| Formula | Symmetry | Case | Theory | Tensile surface stress averaged over directions [N/m] |
|---|---|---|---|---|
| C9H18N2O3S | P21 | (100) surface | ML-r²SCAN+rVV10 | 0.04 |
| intermetallic Rh2Cd | I4/mmm | (103) slab | ML-r2SCAN | 1.96 |
| Fe2TaGe (iron tantalum germanide) | Fm-3m | (110) slab | ML-r2SCAN | 3.20 |
| intermetallic BaLa5 | P6/mmm | (10-11) slab | ML-r2SCAN | 0.41 |
| Mn2Co4Si3 (manganese cobalt silicide) | P3m1 | (10-11) slab | ML-r2SCAN | 1.69 |
| PdAs2 (palladium arsenide) | Pnnm | (001) slab | ML-r2SCAN | 0.38 |
| NbLiAs | Pnma | (100) surface | ML-r2SCAN | 0.13 |
| Ba2PdIrO6 (barium palladium iridium oxide) | Cmm2 | (100) slab | ML-r2SCAN | 0.15 |
| intermetallic Y2NiZn6 | P-3m1 | (0001) slab | ML-r2SCAN | 1.14 |
| intermetallic Sr3Sn5 | Cmcm | (001) slab | ML-r2SCAN | 0.50 |
| intermetallic Al2V3W11 | P-1 | (01-1) slab | ML-r2SCAN | 3.45 |
| RuSb2Te | P21/c | (11-1) surface | ML-r2SCAN | 0.57 |